Machine-learning estimates, not calculations

| compound | case | method | remark | result |
|---|---|---|---|---|
| zinc-blende InP | As on In's site next to B on In's site | ML-HSE06 | - | complex binding energy with E_F at the valence band's top 0.03 eV |
| wurtzite ZnO | Na on Zn's site next to interstitial F | ML-estimated HSE06 | shallow levels aren't counted | transition level above valence band (0/-1) 0.68 eV |